Approximate values: calculated results with some random noise added.

For reference, the approximate r²SCAN E_seg at the most stable site for Sb-doped W at 400 K is -2.5 eV.
The E_seg at the most stable site for Y-doped Ta at 400 K, according to approximate r²SCAN, is -1.86 eV.
The approximate r²SCAN E_seg at the most stable site for Ag-doped Rh at 800 K is about -0.57 eV.
If approximate r²SCAN is used for P in an hcp Co matrix (T = 800 K), the resulting E_seg at the most stable site is -0.4 eV.
If you need the E_seg at the most stable site for W-doped Ti at 650 K, approximate r²SCAN gives -0.77 eV.
Estimated E_seg at the most stable site for Rh-doped Ta at 400 K (approximate r²SCAN): about -0.13 eV.
In the approximate r²SCAN description of Pb-doped Ru at 400 K, the E_seg at the most stable site is -1.37 eV.
At the approximate r²SCAN level, the E_seg at the most stable site for Li-doped Ag at 500 K is about -0.14 eV.
Q: What is the approximate r²SCAN E_seg at the most stable site for In-doped Ta at 450 K? A: -0.24 eV.
The entry for S-doped Pt at 850 K records the approximate r²SCAN E_seg at the most stable site as about -1.58 eV.
Entry for I-doped Al at 500 K: approximate r²SCAN E_seg at the most stable site = -2.2 eV.
Using approximate r²SCAN, we find that the E_seg at the most stable site for W in Ni at 700 K is about -0.36 eV.
The E_seg at the most stable site obtained with approximate r²SCAN for Te in Mo at 500 K is -1.6 eV.
Method: approximate r²SCAN; property: E_seg at the most stable site; structure: Sb-doped Au at 600 K; value: -0.4 eV.
The E_seg at the most stable site that approximate r²SCAN assigns to Pb-doped W at 650 K is -2.56 eV.
The approximate r²SCAN result for the E_seg at the most stable site of Bi in Rh at 450 K is about -0.68 eV.
